InSb (space group F-43m), H in an interstitial position; ML-r²SCAN+rVV10 with HSE06 band edges (remark: further charges may be stable); (+/0) CTL below the CBM: 0.00 eV
BP3O6N2 (space group P1), P-site La; ML-r²SCAN with HSE06 band edges (remark: further charges may be stable); (+/0) CTL below the CBM: 5.57 eV
Li3BS3 (space group Pnma), Li-site Ge; ML-DD-RSH-CAM (remark: further charges may be stable); (+/0) CTL below the CBM: 2.09 eV
La2Ag2O2TeSe (space group P4mm), O-site F; ML-HSE06 hybrid DFT (remark: further charges may be stable); (+/0) CTL below the CBM: 0.00 eV
xenotime ErPO4, Er-site Zr; ML-r²SCAN with HSE06 band edges (remark: further charges may be stable; 4f levels left out); (+/0) CTL below the CBM: 2.92 eV
IrSiS (space group P21/c), F on S's site; ML-r²SCAN with HSE06 band edges (remark: further charges may be stable); (+/0) CTL below the CBM: 0.42 eV
ordered ZnSiAs1.5P0.5 (space group C2), As vacancy defect; ML-DD-RSH-CAM (remark: further charges may be stable); (+/0) CTL below the CBM: 1.21 eV
Cu2ScGaS4 (space group I-4), Cu-site Sr; ML-r²SCAN+rVV10 with HSE06 band edges (remark: further charges may be stable); (+/0) CTL below the CBM: 0.22 eV
Ba2SrAs4 (space group Fdd2), As-site O; ML-r²SCAN+rVV10 with HSE06 band edges (remark: further charges may be stable); (+/0) CTL below the CBM: 0.71 eV
ZnInGaO4 (space group R3m), O-site N; ML-DD-RSH-CAM (remark: further charges may be stable); (+/0) CTL below the CBM: 3.07 eV
Li2O2 (space group P-62m), O-site C; ML-HSE06 hybrid DFT (remark: further charges may be stable); (+/0) CTL below the CBM: 2.84 eV
Pr4Y6O15 (space group C2/m), Y-site Zr; ML-r²SCAN with HSE06 band edges (remark: further charges may be stable; 4f levels left out); (+/0) CTL below the CBM: 0.44 eV
Bi2Se2S (space group R3m), Bi-site vanadium; ML-r²SCAN+rVV10 with HSE06 band edges (remark: further charges may be stable); (+/0) CTL below the CBM: 0.71 eV
ZnSc2Te4 spinel, interstitial Te; ML-HSE06 hybrid DFT (remark: further charges may be stable); (+/0) CTL below the CBM: 0.37 eV
BeO (space group F-43m), O vacancy defect; ML-DD-RSH-CAM (remark: further charges may be stable); (+/0) CTL below the CBM: 5.25 eV
Cd3BeTe4 (space group I-42m), Cd-site Dy; ML-HSE06 hybrid DFT (remark: further charges may be stable; 4f levels left out); (+/0) CTL below the CBM: 0.16 eV